crystal & space group & system & theory & remark & result \\
\hline
amorphous S$_{0.62}$Sb$_{0.15}$Ge$_{0.14}$P$_{0.09}$ & - & - & ML-r²SCAN & a learned potential made the glass & static dielectric constant 10.2 \\
amorphous Ni88P12 oxide & - & - & ML-r2SCAN+rVV10 & a learned potential made the glass & formation energy -1.69 eV/atom \\
GaHoO$_3$/gallium nitride & - & - & ML-r2SCAN with hybrid band edges & a learned potential made the glass; this method failed a lab check; 4f levels left out & electron barrier 0.96 eV \\
tetragonal zirconia(001) grown on orthorhombic AlInN$_2$(010) [wurtzite (10-10)] & - & - & ML-r2SCAN+rVV10 with HSE06 band edges & - & valence offset (film less substrate) -2.00 eV \\
HfO$_2$ & Pbca, No. 61 & point defect Ta$_{Hf}$ & ML-r2SCAN with HSE06 band edges & further charges may be stable & transition level above valence band (+1/0) 4.63 eV \\
B8SbAs7 & F-43m & neutral B vacancy, B-rich & ML-r2SCAN+rVV10 & - & defect formation energy 2.12 eV \\
Sr$_5$AuSe$_4$ & Immm, No. 71 & - & ML-r2SCAN+rVV10 & - & plasma frequency 1.88 eV \\
Ta$_2$AlC on top of InGaAs$_2$(001) & - & - & ML-r²SCAN & - & interface energy 0.59 J/m² \\
Ca2Pd2In & I-42m & neutral Ca vacancy, Ca-rich & ML-r²SCAN & - & defect formation energy 2.35 eV \\
CaPdAl$_9$ & P6$_3$/mmc, No. 194 & - & ML-r²SCAN & - & estimated band gap 0.00 eV \\
Sc$_2$Cd$_2$N & P$\bar{3}$m1, No. 164 & - & ML-r²SCAN & - & estimated band gap 0.00 eV \\
Cs$_4$SiS$_4$(213) slab & P4$_2$/nmc, No. 137 & from the bulk band edges & ML-HSE06 & - & ionization energy 3.87 eV \\
ordered ScTa$_{0.5}$Nb$_{1.5}$O & P3m1, No. 156 & - & ML-r²SCAN & - & shear modulus 71 GPa \\
strontium stannate/silver antimonate heterojunction, strained to LaGaO$_3$ (001) & - & - & an ML model of a dielectric-dependent hybrid + spin-orbit coupling & this method failed a lab check & electron barrier from the first layer into the second -2.44 eV \\
Ga$_2$AlAsTe$_3$ & Cm, No. 8 & temperature: 300 & ML-r²SCAN & - & mean lattice thermal conductivity with one isotope of each element at 300 K by the Boltzmann equation in r2SCAN 6.8 W/(m K) \\
amorphous Fe72Zr18B10 & - & - & ML-r²SCAN & a learned potential made the glass & density 7.28 g/cm³ \\